Ti3Ir on amorphous HfSiO4 was studied in ML-DFT (r2SCAN) (remark: a learned potential made the glass), where its unrelaxed W_sep equals 2.82 J m-2.
Cd3Tc on amorphous Al2O3 was studied in ML-DFT (r2SCAN) (remark: a learned potential made the glass), where its unrelaxed W_sep equals 0.55 J m-2.
a-HfO2 with a Ba3Hf metal gate, interfacial oxygen 2 nm⁻² was studied in ML-DFT (r2SCAN) (remark: a learned potential made the glass), where its unrelaxed W_sep equals 2.79 J m-2.
Within ML-DFT (r2SCAN), crystalline Ni3Rh on amorphous HfSiO4 with 4.5 O/nm² between them (remark: a learned potential made the glass) is found to have an unrelaxed W_sep of 1.21 J m-2.
a-HfSiO4 with a MgCo metal gate was studied in ML-DFT (r2SCAN) (remark: a learned potential made the glass), where its unrelaxed W_sep equals 1.29 J m-2.
LuSc on amorphous Al2O3 was studied in ML-DFT (r2SCAN) (remark: a learned potential made the glass), where its unrelaxed W_sep equals 4.55 J m-2.
a-HfO2 with an AlMg metal gate was studied in ML-DFT (r2SCAN) (remark: a learned potential made the glass), where its unrelaxed W_sep equals 1.97 J m-2.
Within ML-DFT (r2SCAN), a-Al2O3 with a largely disordered Zr3Rh metal gate (remark: a learned potential made the glass) is found to have an unrelaxed W_sep of 3.91 J m-2.
Within ML-DFT (r2SCAN), a-ZrO2 with a crystalline NiOs metal gate (remark: a learned potential made the glass) is found to have an unrelaxed W_sep of 1.83 J m-2.
a-HfO2 with an AlMo metal gate was studied in ML-DFT (r2SCAN) (remark: a learned potential made the glass), where its unrelaxed W_sep equals 2.11 J m-2.
a-SiO2 with a MgRe metal gate was studied in ML-DFT (r2SCAN) (remark: a learned potential made the glass), where its unrelaxed W_sep equals 1.35 J m-2.
Within ML-DFT (r2SCAN), Hf3Cu on amorphous SiO2 (remark: a learned potential made the glass) is found to have an unrelaxed W_sep of 2.85 J m-2.